According to ML-HSE06, C on P's site in IrPTe in Pbca (remark: further charges may be stable) has a (0/1−) defect level above the top of the valence band of 0.26 eV.